Surrogate-model predictions for known or invented materials (not simulated directly):

[ML-r2SCAN+rVV10 with HSE06 band edges] P6222 TaGe2(0001) on Pnma BaCu2Se2(001) (remark: this method failed a lab check): electron barrier = 1.2 eV
[ML-r2SCAN meta-GGA] potassium hexafluoroiridate(IV) (K₂IrF₆) (P-3m1, trigonal) (remark: without LO-TO splitting): top optical phonon = 606 cm-1
[ML-r2SCAN with HSE06's shift] amorphous As46Ge24S30 (remark: a learned potential made the glass; this method failed a lab check): predicted Tauc gap = 1.1 eV
[ML-HSE06 with spin-orbit coupling] Ba2 Br1 Lu1 O6 Y2 (P2₁/m, monoclinic): predicted band gap = 4.8 eV
[ML-r2SCAN meta-GGA] Cu1 S4 Tl1 (P2₁/c, monoclinic): electronic permittivity by r2SCAN = 8
[ML-r2SCAN meta-GGA] As1 Ho1 S4 (I4₁/acd, tetragonal), at 300 kelvin: isotopically pure lattice thermal conductivity = 1.2 W/(m K)
[ML-r2SCAN meta-GGA] Cu2 O3 Sr1 (I4₁/amd, tetragonal): mean electron mass = 2.6 m_e
[ML-r2SCAN+rVV10 with HSE06 band edges] RbDyS₂(0001)/ScAl₃N₄(010) [wurtzite (11-20)] (remark: 4f levels left out): valence offset (film less substrate) = 3.3 eV
[ML-r2SCAN+rVV10] graphite/WS₂ monolayer: unrelaxed work of separation = 0.3 J/m²
[ML-HSE06 hybrid DFT] S1 Te2 Y6 (C2/m, monoclinic): predicted band gap = 0.0 eV
[ML-r2SCAN meta-GGA] Cs3SI (Cmcm), (111) surface: surface energy = 0.1 J/m2
[ML-r2SCANh] Ag12 Ge6 Pd1 S24 Zn5 (P1, triclinic): predicted band gap = 1.2 eV
[ML-r2SCAN with HSE06 band edges] As1 Te2 Zn3 (P1, triclinic), Te_As, at the allowed chemical potentials that minimize its formation energy (remark: further charges may be stable): formation energy with Fermi level in mid gap = 0.7 eV
[ML-r2SCAN+rVV10, quasi-harmonic to first order] Al2 O13 Zr5 (I-4, tetragonal): mean linear thermal expansion at 300 K by r2SCAN = 7 10⁻⁶/K
[ML-r2SCAN with HSE06 band edges] AuGa on AlP(001) (remark: this method failed a lab check): electron barrier = 0.9 eV
[ML-r2SCAN+rVV10 with HSE06 band edges] Cu(110)/Sr₂Nb₂O₇(010) interface, lattice match 2 (remark: this method failed a lab check): electron barrier = 0.0 eV